# A fitted model's guesses (not first-principles results)

When In0.0625Al0.9375P/ZnSe on GaAs(001) is calculated with ML-HSE06 + spin-orbit coupling (remark: this method failed a lab check), the hole barrier from the first layer into the second is 0.1 eV.

We ran ML-r2SCAN on LaNi2B2N [I4/mmm] and found that its shear modulus is 78 GPa.

We ran ML-r2SCAN+rVV10 on monoclinic BiIrTe [P2_1/c, no. 14] and found that its shear modulus is 70 GPa.

We ran ML-r2SCAN on tetragonal MgCo6Ge [P4/mmm, no. 123] and found that its shear modulus is 69 GPa.

When trigonal GaIn2P3 [P3m1, no. 156] (temperature: 300) is calculated with ML-r2SCAN+rVV10, the mean lattice thermal conductivity with one isotope of each element at 300 K by the Boltzmann equation in r2SCAN is 43 W/(m K).

We ran ML-r2SCAN+rVV10 on NiTaSe3 [Ama2] and found that its predicted band gap is 0.0 eV.

When trigonal Hf3Sc5P3Pd3Pt15 [P-3m1, no. 164] is calculated with ML-r2SCAN, the plasma frequency is 2.7 eV.

When monoclinic Na2Rb3H5 [C2/m, no. 12] is calculated with ML-r2SCAN+rVV10, the formation energy is -0.3 eV per atom.

When Cu3Au(111) on Sr-ended SrHfO3(010) (orthorhombic perovskite structure) is calculated with ML-r2SCAN+rVV10 (remark: this method failed a lab check), the work of separation is 0.9 J/m².

When hexagonal Fr3Be2H9 [P6_3/mmc, no. 194] is calculated with ML-HSE06, the predicted band gap is 4.8 eV.

We ran ML-HSE06 on a (20-3)-oriented monoclinic BaLaCuSe2S surface [C2, no. 5] (from the bulk band edges) and found that its ionization potential is 5.2 eV.

We ran ML-HSE06 on monoclinic HoMo2SbO9 [C2/c, no. 15] (remark: 4f levels left out) and found that its predicted band gap is 4.2 eV.

We ran ML-r2SCAN+rVV10 on (Al2O3)0.29(ZnO)0.568(HfO2)0.142 glass (remark: a learned potential made the glass) and found that its density is 5.0 g/cm³.

When rhombohedral Y2Cu3Zn8Si6 [R-3m, no. 166] is calculated with ML-PBEsol, the shear modulus is 51 GPa.

We ran ML-r2SCAN with HSE06 band edges on Bi vacancy in AgBiS2 [C2] (remark: further charges may be stable) and found that its transition level above valence band (+1/0) is 0.3 eV.

We ran ML-r2SCAN with HSE06 band edges on niobium dihydride/gallium phosphide (001) (remark: this method failed a lab check) and found that its electron barrier is 1.1 eV.

We ran ML-HSE06 on orthorhombic oxovanadium(V) phosphate [P2_12_12_1, no. 19] and found that its electronic permittivity is 3.9.

We ran ML-r2SCAN+rVV10 on triclinic C10H10F2HgN6O2 [P-1, no. 2] and found that its predicted band gap is 3.2 eV.

We ran ML-r2SCAN on BaHf in contact with zirconia (remark: a learned potential made the glass; this method failed a lab check) and found that its effective work function is 3.6 eV.

We ran ML-HSE06 on a N antisite on the P site (N_P) in monoclinic Be2AlPN4 [Pc, no. 7] (remark: further charges may be stable) and found that its transition level above valence band (+1/0) is 2.1 eV.

We ran ML-r2SCAN on Ca3Mg on amorphous SiO2 (remark: a learned potential made the glass; this method failed a lab check) and found that its effective work function is 3.0 eV.

We ran ML-HSE06 on a learned potential's paths on migration of the O vacancy in orthorhombic RaGd2O4 [Pnma, no. 62] (ion charge: -2, path: the easiest) and found that its migration barrier is 0.5 eV.

When silver (001) on a trigonal boria-structured boron oxide (01−11) substrate is calculated with ML-r2SCAN+rVV10 (remark: this method failed a lab check), the work of separation is 0.3 J/m².

We ran ML-HSE06 on monoclinic MnPd4Pt [P2/m, no. 10] and found that its predicted band gap is 0.0 eV.